Ca₄GeN₄ (P-1) by ML-r²SCAN + SOC -> linear-in-k valence-band spin-splitting parameter 0.0000 eV Å
KRbP₄H₂S₇ (P3₁21) by ML-r²SCAN + SOC -> linear-in-k valence-band spin-splitting parameter 0.0803 eV Å
HfGe₂F₈ (C2/m) by ML-r²SCAN + SOC -> linear-in-k valence-band spin-splitting parameter 0.0000 eV Å
Ca6P3ClF2 (P-3m1) by ML-r²SCAN + SOC -> linear-in-k valence-band spin-splitting parameter 0.0000 eV Å
Na₂(N₃)I (P4/mbm) by ML-r²SCAN + SOC -> linear-in-k valence-band spin-splitting parameter 0.0000 eV Å
Sr₄Pb₂O (I4/mmm) by ML-r²SCAN + SOC -> linear-in-k valence-band spin-splitting parameter 0.0000 eV Å
KLiTlF₅ (C2/c) by ML-r²SCAN + SOC -> linear-in-k valence-band spin-splitting parameter 0.0000 eV Å
ordered C₁₃Cl₁₇BrO (P-1) by ML-r²SCAN + SOC -> linear-in-k valence-band spin-splitting parameter 0.0000 eV Å
K5AgSb2 (R-3m) by ML-r²SCAN + SOC -> linear-in-k valence-band spin-splitting parameter 0.0000 eV Å
K₃Na₃MgCl₈ (R-3m) by ML-r²SCAN + SOC -> linear-in-k valence-band spin-splitting parameter 0.0000 eV Å
ZrAs₂S₇ (Fddd) by ML-r²SCAN + SOC -> linear-in-k valence-band spin-splitting parameter 0.0000 eV Å
Cd8GaP15 (P1) by ML-r²SCAN + SOC -> linear-in-k valence-band spin-splitting parameter 0.1137 eV Å